Properties predicted by machine learning for real and hypothetical materials.

At the ML-r2SCAN+D3 level, P–Se glass (58 at.% P and 42 at.% Se) (remark: a learned potential made the glass) shows a predicted gap without tail states of 1.67 eV.
At the ML-HSEsol level, Hf3O8Ti (space group No. 206) shows an electronic permittivity of 4.91.
At the ML-DFT (r2SCAN) level, CoGe6La2Ni2Y4 (space group No. 12) shows a predicted band gap of 0.00 eV.
At the ML-DFT (r2SCAN) level, C3MnTa2 (space group No. 194) shows a predicted band gap of 0.00 eV.
At the ML-r2SCAN+rVV10 with HSE06 band edges level, LaRu2(110) on a hexagonal BN(0001) substrate (remark: this method failed a lab check) shows an electron barrier of 1.74 eV.
At the ML-hybrid DFT (HSE06) level, the (010) surface of Li2HfTeO6 (space group Pnn2) (from the bulk band edges) shows an ionization potential of 8.60 eV.
According to ML-DFT (r2SCAN), TiAgRh2F11 (space group Immm) has an electron effective mass of 3.5 m_e.
At the ML model of a dielectric-dependent hybrid + SOC level, the junction between β-In0.5Ga1.5O3 and β-Al0.75Ga1.25O3 on a (010) β-Ga2O3 substrate (remark: this method failed a lab check) shows a hole barrier from the first layer into the second of 0.01 eV.
At the ML-r2SCAN+rVV10 level, BrClGe2(10-1) (space group No. 1) shows an ionization potential of 5.50 eV.
At the ML-r2SCAN+rVV10 level, YB12(100) deposited on orthorhombic CsPbBr3(010) (remark: this method failed a lab check) shows a work of separation of 0.85 J/m².
At the ML-DFT (r2SCAN) level, Nb6O44Sb2Sr3Y15 (space group No. 144) shows a predicted band gap of 0.99 eV.
At the ML-DFT (r2SCAN) level, La3Al2Cu3Ag6 (space group P4/mmm) shows a plasma frequency of 4.08 eV.
At the ML-r2SCAN+rVV10 level, Mo(110) on PbWO4(101) (scheelite structure) (remark: this method failed a lab check) shows a work of separation of 1.06 J/m².
At the ML-DFT (r2SCAN) level, BaPt3Cu9 (space group C2/m) shows a plasma frequency of 4.11 eV.
At the ML-DFT (r2SCAN) level, CdSe(000-1) contacted by NbB shows an interface energy of 1.19 J/m².
At the ML model of a dielectric-dependent hybrid + SOC level, the junction between β-Al0.75Ga1.25O3 and β-Al0.5In0.5GaO3 on a (001) β-Al1.5Ga0.5O3 substrate (remark: this method failed a lab check) shows a hole barrier from the first layer into the second of -0.41 eV.
At the ML-r2SCAN with HSE06 band edges level, substitutional Te on the O site (Te_O) in Au2BaO8Sr4 (space group No. 139) (remark: further charges may be stable) shows a transition level above valence band (0/-1) of 2.42 eV.
At the ML-r2SCAN with HSE06's shift level, zinc tantalum hafnium oxide glass (Ta/(Zn+Ta+Hf) = 0.37, Hf/(Zn+Ta+Hf) = 0.12) (remark: a learned potential made the glass; this method failed a lab check) shows a predicted Tauc gap of 4.59 eV.
According to ML-r2SCAN+rVV10, ZrZnON glass (26.8 at.% Zr, 12.6 at.% Zn, 49.7 at.% O and 10.9 at.% N) (remark: a learned potential made the glass) has a Young's modulus of 130 GPa.
According to ML-DFT (r2SCAN), glassy Ni–Co–Fe–B (35 at.% Ni, 31 at.% Co, 16 at.% Fe and 18 at.% B) (remark: a learned potential made the glass; the modulus is about 15% above a fully relaxed glass's) has a Young's modulus of 152 GPa.
According to ML-r2SCAN, from the Fermi surface, Y4AlTl6In3Ag2 (space group Pnma) has a mean plasma frequency of 3.26 eV.
According to ML-r2SCAN+rVV10, TbMg(100) deposited on KCl(100) (remark: this method failed a lab check) has a work of separation of 0.36 J/m².
According to ML-r2SCAN+rVV10 with HSE06 band edges, the monolayer ZrS2/NbS2 interface (remark: this method failed a lab check) has an electron barrier of 1.13 eV.
At the ML-DFT (r2SCAN) level, Cs2Ga (space group No. 136) shows a bulk modulus of 8.0 GPa.